Surrogate-model predictions

1. α-Al2O3 [R-3c], Br on O's site next to S on O's site: surrogate hybrid DFT (HSE06) (remark: shallow levels aren't counted) (+/-) thermodynamic transition level above the valence band edge 7.35 eV
2. diamond cubic Si [Fd-3m], Pd on Si's site next to Te on Si's site: estimated hybrid DFT (HSE06) (remark: shallow levels aren't counted) (2+/+) thermodynamic transition level above the valence band edge 0.25 eV
3. monoclinic HfO2 [P21/c, monoclinic], La-Cr pair (La(Hf)–Cr(i)): surrogate hybrid DFT (HSE06) (remark: shallow levels aren't counted) (0/-) thermodynamic transition level above the valence band edge 4 eV
4. tetragonal SrTiO3, C-vacancy pair (CSr–VSr): ML-hybrid DFT (HSE06) (remark: shallow levels aren't counted) (0/2-) thermodynamic transition level above the valence band edge 2.45 eV
5. alpha-quartz SiO2, H-K pair (H(i)–K(i)): ML-estimated hybrid DFT (HSE06) (remark: shallow levels aren't counted) (2+/0) thermodynamic transition level above the valence band edge 3.71 eV
6. argutite (GeO2), Fe-Ti pair (FeGe–TiGe): surrogate hybrid DFT (HSE06) (remark: shallow levels aren't counted) (+/0) thermodynamic transition level above the valence band edge 0.73 eV
7. monoclinic ZrO2, In-Cl pair (In(Zr)–Cl(i)): ML-estimated hybrid DFT (HSE06) (remark: shallow levels aren't counted) (-/2-) thermodynamic transition level above the valence band edge 3.82 eV
8. cubic Y2O3, Ge-Na pair (GeY–NaY): ML-hybrid DFT (HSE06) (remark: shallow levels aren't counted) (-/3-) thermodynamic transition level above the valence band edge 4.16 eV
9. hexagonal La2O3 [P-3m1], Br on O's site next to C on La's site: ML-hybrid DFT (HSE06) (remark: shallow levels aren't counted) (3-/4-) thermodynamic transition level above the valence band edge 4.2 eV
10. HfZrO4 [Pc], Ca on Zr's site next to Si on Hf's site, an ordered alloy: ML-predicted hybrid DFT (HSE06) (remark: shallow levels aren't counted) (0/2-) thermodynamic transition level above the valence band edge 1.49 eV
11. zircon (ZrSiO4), C-vacancy pair (CZr–VO): ML-predicted hybrid DFT (HSE06) (remark: shallow levels aren't counted) (2-/3-) thermodynamic transition level above the valence band edge 5.65 eV
12. zinc-blende ZnSe [F-43m], Mo on Zn's site next to Ta on Zn's site: ML-estimated hybrid DFT (HSE06) (remark: shallow levels aren't counted) (2+/+) thermodynamic transition level above the valence band edge 0.89 eV
13. 4H-SiC [P63mc, hexagonal], Ca-P pair (CaC–PSi): ML-estimated hybrid DFT (HSE06) (remark: shallow levels aren't counted) (+/0) thermodynamic transition level above the valence band edge 1.26 eV
14. C [Fd-3m], Si on C's site next to interstitial Cr: estimated hybrid DFT (HSE06) (remark: shallow levels aren't counted) (+/0) thermodynamic transition level above the valence band edge 3.65 eV
15. monoclinic Ga2O3, Mg-Cl pair (Mg(Ga)–Cl(i)): ML-estimated hybrid DFT (HSE06) (remark: shallow levels aren't counted) (-/2-) thermodynamic transition level above the valence band edge 3.95 eV
16. HfSiO4 [I41/amd, tetragonal], Mo-Zn pair (MoSi–ZnHf): ML-estimated hybrid DFT (HSE06) (remark: shallow levels aren't counted) (0/-) thermodynamic transition level above the valence band edge 3.79 eV
17. ZnO, La-H pair (La(Zn)–H(i)): surrogate hybrid DFT (HSE06) (remark: shallow levels aren't counted) (2+/0) thermodynamic transition level above the valence band edge 2.45 eV
18. α-SnO [P4/nmm], In on Sn's site next to Sr on Sn's site: ML-estimated hybrid DFT (HSE06) (remark: shallow levels aren't counted) (0/-) thermodynamic transition level above the valence band edge 0.12 eV
19. wurtzite GaN [P63mc], F on N's site next to interstitial Ga: ML-estimated hybrid DFT (HSE06) (remark: shallow levels aren't counted) (5+/3+) thermodynamic transition level above the valence band edge 0.61 eV
20. bixbyite In2O3 [Ia-3], As on In's site next to a vacancy of In: surrogate hybrid DFT (HSE06) (remark: shallow levels aren't counted) (2+/+) thermodynamic transition level above the valence band edge 1.54 eV
21. AlN, vacancy-Mn pair (Vac(N)–Mn(i)): surrogate hybrid DFT (HSE06) (remark: shallow levels aren't counted) (-/2-) thermodynamic transition level above the valence band edge 5.12 eV
22. bixbyite Sc2O3, Zr-Na pair (Zr(Sc)–Na(i)): ML-hybrid DFT (HSE06) (remark: shallow levels aren't counted) (2+/0) thermodynamic transition level above the valence band edge 4.81 eV
23. InGaZnO4 [P2/m, monoclinic], Zn-vacancy pair (ZnO–VZn), compositionally ordered alloy: ML-estimated hybrid DFT (HSE06) (remark: shallow levels aren't counted) (4+/2+) thermodynamic transition level above the valence band edge 0.92 eV
24. zinc-blende InP [F-43m], Ga on P's site next to interstitial Ni: surrogate hybrid DFT (HSE06) (remark: shallow levels aren't counted) (0/-) thermodynamic transition level above the valence band edge 1.01 eV